Crystal; Method; Remark; W_sep [J/m2]
bilayer Co(OH)2; ML-r2SCAN+rVV10; this method failed a lab check; 0.621
bilayer Pt(OH)2; ML-r2SCAN+rVV10; this method failed a lab check; 0.723